Approximate values from a learned model for possibly hypothetical materials (not first-principles results):

Calculations on RaSr9Ta4O20 in P4/nmm with ML-r2SCAN yield an elastic shear modulus of 60 GPa.